Machine-learning estimates, not calculations

ML-predicted HSE06 predicts that Be in place of one Hf atom next to substitutional Lu on the Hf sublattice in polar orthorhombic HfO2 has a binding energy (attraction positive) for Be_Hf(+1) + Lu_Hf(0) → Be_Hf–Lu_Hf(+1) of 1.21 eV. ML-predicted HSE06 predicts that the La_Al-Ta_Al complex in α-Al2O3 has a charge-conserving binding energy for La_Al(0) + Ta_Al(-3) → La_Al–Ta_Al(-3) of 0.78 eV. ML-estimated HSE06 predicts that a nearest-neighbor pair of substitutional Hf on the Ga sublattice and substitutional As on the N sublattice in alpha-GaN has a binding energy of the +1 complex of -0.17 eV.